Machine-learning estimates, not calculations

We ran estimated HSE06 on the Ba_Hf-N_i complex in monoclinic HfO2 and found that its binding energy (positive if they attract) (Ba_Hf(-2) + N_i(-3) → Ba_Hf–N_i(-5)) is -0.73 eV.